Estimates for ideal, clean interfaces

When NiAl(110) in contact with V-terminated V3Si(111) is calculated with ML-r2SCAN+rVV10 (remark: this method has passed no lab check, and failed one on pairs that react), the interface separation energy is 3.6 J m-2.
We ran ML-r2SCAN+rVV10 on Cmcm ZrSi(010) on P6/mmm ThIr5(10-10) and found that its work of separation per unit area is 4.2 J m-2.
We ran ML-r2SCAN+rVV10 on a film of Zr5Te6(11-20) on Ge4As2Te7(0001) (remark: this method failed a lab check: work of separation) and found that its work of separation per unit area is 0.9 J m-2.
We ran ML-r2SCAN+rVV10 on a film of NiB(111) on rhombohedral MoS2(0001) (remark: this method failed a lab check: work of separation) and found that its work of separation per unit area is 0.5 J m-2.
We ran ML-r2SCAN+rVV10 on I-42d MgGeAs2(001) on R-3m CuAlO2(01-12) and found that its work of separation per unit area is 1 J m-2.
We ran ML-r2SCAN+rVV10 on CuAu(101) on Mo-ended SrMoO3(001) (cubic perovskite structure) (remark: this method has passed no lab check, and failed one on pairs that react) and found that its interface separation energy is 1.7 J m-2.
When a film of Sn(110) on BaTe2(101) is calculated with ML-r2SCAN+rVV10 (remark: this method failed a lab check: work of separation), the work of separation per unit area is 0.8 J m-2.
When P6/mmm NdGa2(10-11) on R-3m B13C2(01-12) is calculated with ML-r2SCAN+rVV10, the work of separation per unit area is 3.1 J m-2.
We ran ML-r2SCAN+rVV10 on Ca(111) in contact with IrO2(101) (remark: this method has passed no lab check, and failed one on pairs that react) and found that its interface separation energy is 3.9 J m-2.
When a film of Nb(100) on Co2AlSi2(0001) is calculated with ML-r2SCAN+rVV10, the work of separation per unit area is 4.4 J m-2.
When a film of RhSi(100) on TmOI(001) is calculated with ML-r2SCAN+rVV10 (remark: this method failed a lab check: work of separation), the work of separation per unit area is 0.4 J m-2.
When a film of NbIr(100) on CaMg2N2(0001) is calculated with ML-r2SCAN+rVV10 (remark: this method failed a lab check: work of separation), the work of separation per unit area is 2.1 J m-2.
When P-31m BaSb2O6(10-11) on R-3c InF3(10-14) is calculated with ML-r2SCAN+rVV10, the work of separation per unit area is 1.4 J m-2.
We ran ML-r2SCAN+rVV10 on C2/m TaAs2(20-1) on R3m BaTiO3(11-20) (remark: this method failed a lab check: work of separation) and found that its work of separation per unit area is 0.8 J m-2.
We ran ML-r2SCAN+rVV10 on a film of YZn(110) on TiRu(110) and found that its work of separation per unit area is 3.4 J m-2.
We ran ML-r2SCAN+rVV10 on a film of Ta2B(211) on BaNb4O6(001) and found that its work of separation per unit area is 2.2 J m-2.
When P-6m2 NbN(10-10) on P-31m BaSb2O6(11-20) is calculated with ML-r2SCAN+rVV10 (remark: this method failed a lab check: work of separation), the work of separation per unit area is 1.8 J m-2.
When a film of Na3AgO2(110) on LaOF(001) is calculated with ML-r2SCAN+rVV10, the work of separation per unit area is 1.2 J m-2.
We ran ML-r2SCAN+rVV10 on a film of Mo(100) on CuGaS2(110) (remark: this method failed a lab check: work of separation) and found that its work of separation per unit area is 2.8 J m-2.
When a film of HfGe2(010) on VN(100) is calculated with ML-r2SCAN+rVV10, the work of separation per unit area is 2.1 J m-2.
When a film of MoP(0001) on Hf3Ge2(110) is calculated with ML-r2SCAN+rVV10, the work of separation per unit area is 4.5 J m-2.
When a film of TaRu(110) on TiW(100) [bcc (100)] is calculated with ML-r2SCAN+rVV10, the work of separation per unit area is 4.8 J m-2.
We ran ML-r2SCAN+rVV10 on a film of PtGe(001) on TlBiS2(01-12) (remark: this method failed a lab check: work of separation) and found that its work of separation per unit area is 0.9 J m-2.
When Cmcm Nb2B3(111) on Fm-3m TiC(100) is calculated with ML-r2SCAN+rVV10, the work of separation per unit area is 3 J m-2.